Surrogate-model predictions

theta-Al2O3, V_Al vacancy beside As substituting for O | ML-predicted HSE06 | pair binding energy at total charge -3: 1.25 eV
HfO2 (P21/c), P_i, q = +1, monoclinic | ML-estimated HSE06 | activation energy for migration: 2.38 eV
wurtzite AlN, complex of arsenic in place of one nitrogen atom and an extra, interstitial carbon atom | ML-HSE06 (remark: shallow levels aren't counted) | ε(+2/+1) above the valence band maximum: 1.97 eV
4H-SiC (P63mc), Al_Si substitution next to a Cl interstitial | ML-HSE06 (remark: shallow levels aren't counted) | 0/-2 ionization level above the VBM: 2.89 eV